Surrogate-model predictions

1. orthorhombic CoB(110) on top of cubic Co₂MnSn(100): ML-predicted r2SCAN+rVV10 W_sep 4.7 J/m2
2. Mo(110) on Ta-ended TaN(0001) (tungsten carbide structure): ML-predicted r2SCAN+rVV10 (remark: this method has passed no lab check, and failed one on pairs that react) W_sep 6.48 J/m2
3. trigonal TiTe₂(0001) on top of tetragonal Ta₂Ni(211): ML-predicted r2SCAN+rVV10 W_sep 1.91 J/m2
4. cubic CoSi₂(110) on top of tetragonal FeNi(101): ML-predicted r2SCAN+rVV10 W_sep 4.14 J/m2
5. orthorhombic TaB(010) on top of hexagonal Li₃N(112̄0): ML-predicted r2SCAN+rVV10 (remark: this method failed a lab check: work of separation) W_sep 3.32 J/m2
6. orthorhombic In₄Se₃(010) on top of orthorhombic SrHfO₃(010): ML-predicted r2SCAN+rVV10 W_sep 0.44 J/m2
7. Pt(001)/MoO₂(100) stack: ML-predicted r2SCAN+rVV10 (remark: this method has passed no lab check, and failed one on pairs that react) W_sep 2.03 J/m2
8. hexagonal Re(0001) on top of cubic Nb₃Ge(110): ML-predicted r2SCAN+rVV10 W_sep 4.78 J/m2
9. cubic Mo(111) on top of orthorhombic MoO₃(100): ML-predicted r2SCAN+rVV10 (remark: this method failed a lab check: work of separation) W_sep 2.52 J/m2
10. I41/amd WB(001) on P213 FeSi(100): ML-predicted r2SCAN+rVV10 (remark: this method failed a lab check: work of separation) W_sep 4.54 J/m2
11. I41/amd WB(001) on Pm-3m ZrRu(110): ML-predicted r2SCAN+rVV10 W_sep 4.8 J/m2
12. rhombohedral PtCoO₂(0001) on top of tetragonal ZnF₂(100): ML-predicted r2SCAN+rVV10 (remark: this method failed a lab check: work of separation) W_sep 1.85 J/m2
13. rhombohedral Ni₃Se₂(011̄2) on top of cubic Lu₂Ti₂O₇(110): ML-predicted r2SCAN+rVV10 (remark: this method failed a lab check: work of separation) W_sep 0.4 J/m2
14. P-62m Pd2Si(11-21) on Fm-3m Au(111): ML-predicted r2SCAN+rVV10 W_sep 2.48 J/m2
15. tetragonal CoPt(001) on top of cubic YPt₃(100): ML-predicted r2SCAN+rVV10 W_sep 4.82 J/m2
16. hexagonal Zr₃Al₃C₅(0001) on top of tetragonal TaP(101): ML-predicted r2SCAN+rVV10 W_sep 2.76 J/m2